Estimates for ideal, clean interfaces

TaP(103) [I4_1md]/NaLuS2(10-14) [R-3m] interface by ML-predicted r²SCAN+rVV10 (remark: this method failed a lab check: work of separation) => work of separation 0.56 J/m^2
Nb3B4(001) [Immm]/SiC(110) [F-43m] interface by ML-predicted r²SCAN+rVV10 (remark: this method failed a lab check: work of separation) => work of separation 4.34 J/m^2
CaCN2(11-20) [R-3m]/InOF(011) [Fddd] interface by ML-predicted r²SCAN+rVV10 => work of separation 1.25 J/m^2
Co(0001) bonded to OsO2(110) (rutile type) by ML-predicted r²SCAN+rVV10 (remark: this method has passed no lab check, and failed one on pairs that react) => work of separation 2.56 J/m^2
Ce(001) bonded to Si3N4(10−10) (β-silicon nitride structure) by ML-predicted r²SCAN+rVV10 (remark: this method failed its lab check) => work of separation 2.56 J/m^2
Pm-3m SrMnO3(100) on Fm-3m LiF(100) by ML-predicted r²SCAN+rVV10 => work of separation 1.1 J/m^2
Hf2Ge(112) [I4/mcm]/TiAl3(101) [I4/mmm] interface by ML-predicted r²SCAN+rVV10 => work of separation 3.39 J/m^2
Co(110) [Fm-3m]/HoNiSb(110) [F-43m] interface by ML-predicted r²SCAN+rVV10 (remark: this method failed a lab check: work of separation) => work of separation 3.04 J/m^2
Pm-3m YbIn(100) on P6/mmm YGa2(10-11) by ML-predicted r²SCAN+rVV10 => work of separation 1.98 J/m^2
Fd-3m Ge(110) on Fm-3m Na2S(110) by ML-predicted r²SCAN+rVV10 => work of separation 0.84 J/m^2
Ce(111) on LaPO4(010) (monazite structure) by ML-predicted r²SCAN+rVV10 (remark: this method failed a lab check: a work of adhesion's change between two substrates) => work of separation 0.99 J/m^2
Cu(001) on SrMoO4(112) (scheelite structure) by ML-predicted r²SCAN+rVV10 (remark: this method failed a lab check: a work of adhesion's change between two substrates) => work of separation 0.83 J/m^2
Fm-3m VH2(110) on P42/mnm CoF2(110) by ML-predicted r²SCAN+rVV10 (remark: this method failed a lab check: work of separation) => work of separation 1.43 J/m^2
Sb2Se3(100) [Pnma]/PbTiO3(110) [Pm-3m] interface by ML-predicted r²SCAN+rVV10 => work of separation 0.47 J/m^2
Ru(10-10) [P6_3/mmc]/CaNb2O4(010) [Pbcm] interface by ML-predicted r²SCAN+rVV10 (remark: this method failed a lab check: work of separation) => work of separation 1.58 J/m^2
FeRh(110) [Pm-3m]/Cs2P3(111) [Fmmm] interface by ML-predicted r²SCAN+rVV10 (remark: this method failed a lab check: work of separation) => work of separation 1.13 J/m^2